A fitted model's guesses for real and hypothetical materials.

When ZnAl2As2S in Cmc21 (temperature: 300) is calculated with ML-DFT (r2SCAN), the mean lattice thermal conductivity with one isotope of each element at 300 K by the Boltzmann equation in r2SCAN is 18.0 W/(m K). We ran ML-DFT (r2SCAN) on Ra2PtH6 in P-3 (temperature: 300 K) and found that its isotopically pure lattice thermal conductivity is 2.94 W/(m K). When Cs2Sn2O3 in P2/m (temperature: 300) is calculated with ML-DFT (r2SCAN), the mean lattice thermal conductivity with one isotope of each element at 300 K by the Boltzmann equation in r2SCAN is 1.02 W/(m K). We ran ML-r2SCAN+rVV10 on Cs2CdSnTe4 in I-42m and found that its mean lattice thermal conductivity with one isotope of each element at 300 K by the Boltzmann equation in r2SCAN is 0.93 W/(m K). When LiGaTe2 in I-42d (at 300 K) is calculated with ML-r2SCAN+rVV10, the isotopically pure lattice thermal conductivity is 6.0 W/(m K). We ran ML-DFT (r2SCAN) on Ba3CaSb2O9 in P63/mmc (temperature: 300 K) and found that its isotopically pure lattice thermal conductivity is 1.36 W/(m K). When Na3YGaTeH7 in P212121 (at 300 K) is calculated with ML-DFT (r2SCAN), the isotopically pure lattice thermal conductivity is 1.19 W/(m K). When KSmTe2 in R-3m (temperature: 300 K) is calculated with ML-r2SCAN+rVV10, the isotopically pure lattice thermal conductivity is 3.04 W/(m K).